# A fitted model's guesses for known or invented materials

MgB<sub>2</sub> in contact with Si (100), with segregated Sn; ML-r2SCAN meta-GGA; interface energy E<sub>int</sub>: 1.03 J m⁻²